# Surrogate-model predictions for real and hypothetical materials (not calculations)

According to ML-HSE06, rhombohedral NaY(CO₃)₂ in R3̄, rhombohedral has a predicted VBM–CBM gap of 6.78 eV.

At the ML-HSE06 level, monoclinic WF₄ in C2/m, monoclinic shows a predicted VBM–CBM gap of 1.85 eV.